Estimated by a model fitted to DFT

corundum (Al2O3), H_i-N_i complex | estimated HSE06 | charge-neutral pair binding energy: 4.46 eV
wurtzite AlN (space group P63mc), one C atom in place of a host N atom immediately neighbouring an interstitial Al atom | ML-predicted HSE06 | stabilization energy of the pair in C_N(-1) + Al_i(+3) → C_N–Al_i(+2): 2.93 eV
zinc blende ZnS (space group F-43m, No. 216), pair made of the vanadium interstitial and the Be interstitial | surrogate hybrid DFT (HSE06) | association energy for Fermi energy at mid-gap (isolated defects minus complex): -0.55 eV
alpha-quartz SiO2 (space group P3221), nearest-neighbor pair of a K atom at an interstitial site and a vacancy on the Si site | ML-HSE06 (remark: shallow levels aren't counted) | E(-2/-3) − E_VBM: 5.34 eV